Rough figures, taken from calculations and perturbed at random.

With exchange and correlation described by approximate r²SCAN, the migration barrier (within the (0 0 1) plane) for interstitial Br (Br_i) diffusion in bulk 2H-WS2 (q=-1) (remark: r2SCAN's barrier changed by -0.40 eV from the smaller supercell to the larger, so it may not be converged in the cell's size) is 1.35 eV.
The transition level below conduction band (0/-1) that approximate HSE assigns to a nearest-neighbor As_Si–Pt_Si pair in diamond cubic Si is 0.13 eV.
The value we adopt for the approximate HSE transition level above valence band (0/-2) of a nearest-neighbor S_O–Sn_Hf pair in monoclinic HfO2 (P21/c) (remark: a level of S_O–Sn_Hf may be missing) is about 4.57 eV.
[approximate r²SCAN] The binding energy (positive if they attract) (S_N(+1) + N_i(+3) → S_N–N_i(+4)) for S on N's site next to interstitial N in wurtzite AlN (P63mc) (remark: S_N–N_i(+4) has rearranged away from the named sites; S_N–N_i(+4) may not be converged) is about -0.87 eV.
Turning to diffusion of the As_P-Va_P complex in zinc-blende GaP (q=+1), the approximate HSE top of the highest hop in which the guest moves amounts to 2.51 eV.
